Machine-learning estimates, not calculations

Crystal & Space group & System & Method & Result \\
\hline
ferroelectric orthorhombic HfO2 & - & Y on the Hf sublattice directly beside interstitial Ni & estimated HSE06 & energy gain upon Y_Hf(-1) + Ni_i(+2) → Y_Hf–Ni_i(+1) 0.52 eV \\
wurtzite ZnO & - & nearest-neighbor pair of a Li_i interstitial and an extra, interstitial chlorine atom & surrogate HSE06 & charge-conserving binding energy for Cl_i(+1) + Li_i(+1) → Cl_i–Li_i(+2) -0.23 eV \\
hexagonal La2O3 & P-3m1 & Be on La's site next to Sn on La's site & ML-estimated HSE06 & binding energy for Be_La(-1) + Sn_La(-1) → Be_La–Sn_La(-2) 0.32 eV \\
α-Al2O3 & - & W_Al substitutional defect paired with Sn at a site normally held by Al at nearest-neighbour distance & surrogate HSE06 & neutral binding energy 0.86 eV \\
diamond cubic Si & Fd$\bar{3}$m & vanadium in an interstitial position paired with a substitutional Sb dopant & ML-estimated HSE06 & binding energy of the complex ($\mathrm{Sb_{Si}}$ (q = +1) + $\mathrm{vanadium_{i}}$ (q = +1) -> ($\mathrm{Sb_{Si}}$–$\mathrm{vanadium_{i}}$) (q = +2), energy released on pairing) -0.2 eV \\
bixbyite Sc2O3 & - & manganese atom at an interstitial site beside a selenium atom occupying an oxygen site & estimated HSE06 & energy lowering upon pairing, Se_O(+2) + Mn_i(+4) → Se_O–Mn_i(+6) -1.35 eV \\
monoclinic ZrO2 & - & complex of Ta at a Zr site and interstitial K & ML-estimated HSE06 & binding energy (positive if they attract) (Fermi level at the conduction band's bottom) 0.32 eV \\
4H-SiC & P63mc & Sc on Si's site next to interstitial Si & ML-predicted HSE06 & complex binding energy for total charge +1 1.56 eV \\